Approximate values: calculated results with some random noise added.

Turning to rhenium in cobalt at 450 K, the approximate DFT-r2SCAN E_seg at the most stable site amounts to about -0.7 eV.
[approximate DFT-r2SCAN] The E_seg at the most stable site for chromium in platinum at 900 K is about 0.19 eV.
Result for palladium in silver at 450 K, approximate DFT-r2SCAN level, E_seg at the most stable site: -0.36 eV.
Based on approximate DFT-r2SCAN, the E_seg at the most stable site for molybdenum in copper at 750 K is estimated at -0.53 eV.
For Bi in Al at 700 K, the approximate DFT-r2SCAN E_seg at the most stable site is about -1.53 eV.
Modelling zirconium in hexagonal close-packed cobalt at 400 K with approximate DFT-r2SCAN, one finds that the E_seg at the most stable site is -0.95 eV.
Evaluating the E_seg at the most stable site for Ni in Mo at 550 K with approximate DFT-r2SCAN gives -1.50 eV.
If you need the E_seg at the most stable site for Mn in Ni at 750 K, approximate DFT-r2SCAN gives -0.35 eV.
